Output of a DFT surrogate (not simulated directly)

[ML-r²SCAN] LaFeGeO5 (C2/c, #15): average electron effective mass = 15.9 m₀